A fitted model's guesses for known or invented materials (not simulated directly):

According to ML-DFT-r2SCAN, Ba3InSbP2 (Cmce) has a rigidity modulus of 17.3 GPa.

According to ML-r2SCAN on a learned potential's paths, Zr(i) migration in Y5ZrZn4 (P4/mmm) (path: the easiest) has a migration barrier E_m of 0.51 eV.

At the ML-DFT-r2SCAN level, Cd2SnSiP4 (P2_1) (temperature: 300) shows a Tr(κ_L)/3 of the isotopically pure material at 300 K (BTE, r2SCAN functional) of 11.0 W/(m·K).

At the ML-DFT-r2SCAN level, the Zr impurity in Au at T = 600 K shows a ΔG_seg at grain boundaries of -0.20 eV.